Machine-learning estimates, not calculations

{"formula": "Cmcm CaAg(010) on Pm-3m Cu3Au(111)", "xc": "estimated r²SCAN+rVV10", "work of separation per unit area [J/m^2]": 2}
{"formula": "film of Na(110) on B-terminated aluminium diboride-structured NbB2(0001)", "xc": "estimated r²SCAN+rVV10", "remark": "this method has passed no lab check, and failed one on pairs that react", "interface separation energy [J/m^2]": 1.9}
{"formula": "TiO(20-1) [C2/m] covered by Ni(100) [Fm-3m]", "xc": "estimated r²SCAN+rVV10", "work of separation per unit area [J/m^2]": 3.6}
{"formula": "I41/amd Mo2N(101) on P212121 As2O5(100)", "xc": "estimated r²SCAN+rVV10", "remark": "this method failed a lab check: work of separation", "work of separation per unit area [J/m^2]": 4.2}
{"formula": "PtSn(10-11) [P63/mmc] covered by LiPd(10-10) [P-6m2]", "xc": "estimated r²SCAN+rVV10", "work of separation per unit area [J/m^2]": 2.7}
{"formula": "NbO(100) [Pm-3m] covered by Au(110) [Fm-3m]", "xc": "estimated r²SCAN+rVV10", "work of separation per unit area [J/m^2]": 3.3}
{"formula": "K(110) on Si-ended W5Si3(110) (W5Si3 structure)", "xc": "estimated r²SCAN+rVV10", "remark": "this method has passed no lab check, and failed one on pairs that react", "interface separation energy [J/m^2]": 1}
{"formula": "AgCuS(010) [Cmcm] covered by CoSi2(110) [Fm-3m]", "xc": "estimated r²SCAN+rVV10", "remark": "this method failed a lab check: work of separation", "work of separation per unit area [J/m^2]": 1.9}
{"formula": "P4/mmm NbIr(100) on P-3m1 HfTe2(0001)", "xc": "estimated r²SCAN+rVV10", "work of separation per unit area [J/m^2]": 1.6}
{"formula": "Ir(100) [Fm-3m] covered by ThIr5(0001) [P6/mmm]", "xc": "estimated r²SCAN+rVV10", "work of separation per unit area [J/m^2]": 5.8}
{"formula": "In2Ge2O7(010) [C2/m] covered by MgPd(111) [Pm-3m]", "xc": "estimated r²SCAN+rVV10", "remark": "this method failed a lab check: work of separation", "work of separation per unit area [J/m^2]": 2.6}
{"formula": "BaSrTi2O6(110) [I4mm] [perovskite (100)] covered by YPt3(100) [Pm-3m]", "xc": "estimated r²SCAN+rVV10", "remark": "this method failed a lab check: work of separation", "work of separation per unit area [J/m^2]": 2.9}
{"formula": "AuI(001) [P42/ncm] covered by Ba2BiSbO6(01-12) [R-3]", "xc": "estimated r²SCAN+rVV10", "work of separation per unit area [J/m^2]": 0.4}
{"formula": "GaSb(110) [F-43m] covered by Ag3Sn(100) [Pmmn]", "xc": "estimated r²SCAN+rVV10", "remark": "this method failed a lab check: work of separation", "work of separation per unit area [J/m^2]": 1.1}
{"formula": "Bi2OS2(001) [P4/nmm] covered by Al(111) [Fm-3m]", "xc": "estimated r²SCAN+rVV10", "remark": "this method failed a lab check: work of separation", "work of separation per unit area [J/m^2]": 0.6}
{"formula": "Cu15Si4(100) [I-43d] covered by Rh(111) [Fm-3m]", "xc": "estimated r²SCAN+rVV10", "work of separation per unit area [J/m^2]": 3.9}
{"formula": "Rb2Te(111) [Fm-3m] covered by Tc(0001) [P63/mmc]", "xc": "estimated r²SCAN+rVV10", "remark": "this method failed a lab check: work of separation", "work of separation per unit area [J/m^2]": 0.9}
{"formula": "Pm-3m MgPd(110) on P63/mcm Hf5Al3N(10-10)", "xc": "estimated r²SCAN+rVV10", "work of separation per unit area [J/m^2]": 3.2}
{"formula": "Pa-3 PdSb2(100) on Cmcm BaPd(010)", "xc": "estimated r²SCAN+rVV10", "work of separation per unit area [J/m^2]": 1.7}
{"formula": "Na2PtO2(011) [Immm] covered by Zr(10-10) [P63/mmc]", "xc": "estimated r²SCAN+rVV10", "remark": "this method failed a lab check: work of separation", "work of separation per unit area [J/m^2]": 2.1}
{"formula": "film of Be(0001) on CuAl2-structured Ta2Si(101)", "xc": "estimated r²SCAN+rVV10", "remark": "this method has passed no lab check, and failed one on pairs that react", "interface separation energy [J/m^2]": 3.6}
{"formula": "Pm-3m PrB6(111) on Fm-3m Ba2MgWO6(111)", "xc": "estimated r²SCAN+rVV10", "remark": "this method failed a lab check: work of separation", "work of separation per unit area [J/m^2]": 1.2}
{"formula": "C2/m Nb2Se(100) on I4/mmm TiGa3(001)", "xc": "estimated r²SCAN+rVV10", "work of separation per unit area [J/m^2]": 2.3}
{"formula": "R-3 CaSnO3(01-12) on R-3m NaN3(01-12)", "xc": "estimated r²SCAN+rVV10", "work of separation per unit area [J/m^2]": 0.6}
{"formula": "TaAs2(10-1) [C2/m] covered by Ti4O5(100) [I4/m]", "xc": "estimated r²SCAN+rVV10", "work of separation per unit area [J/m^2]": 2.1}
{"formula": "BaTe3(100) [P-421m] covered by TaB2(10-11) [P6/mmm]", "xc": "estimated r²SCAN+rVV10", "remark": "this method failed a lab check: work of separation", "work of separation per unit area [J/m^2]": 1.4}
{"formula": "Ni3B(010) [Pnma] covered by PdCoO2(0001) [R-3m]", "xc": "estimated r²SCAN+rVV10", "work of separation per unit area [J/m^2]": 4.8}
{"formula": "SiO2(001) [P41212] covered by Zr(10-10) [P63/mmc]", "xc": "estimated r²SCAN+rVV10", "remark": "this method failed a lab check: work of separation", "work of separation per unit area [J/m^2]": 3.2}
{"formula": "Al4C3(0001) [R-3m] covered by MoS2(0001) [P63/mmc]", "xc": "estimated r²SCAN+rVV10", "work of separation per unit area [J/m^2]": 0.7}
{"formula": "MgTe2(100) [Pa-3] covered by Pd(111) [Fm-3m]", "xc": "estimated r²SCAN+rVV10", "remark": "this method failed a lab check: work of separation", "work of separation per unit area [J/m^2]": 1.9}
{"formula": "MgSe(100) [Fm-3m] covered by TbHg(100) [Pm-3m]", "xc": "estimated r²SCAN+rVV10", "remark": "this method failed a lab check: work of separation", "work of separation per unit area [J/m^2]": 1.3}
{"formula": "film of Ga(010) on fluorite-structured CdF2(111)", "xc": "estimated r²SCAN+rVV10", "remark": "this method failed a lab check: a work of adhesion's change between two substrates", "interface separation energy [J/m^2]": 1}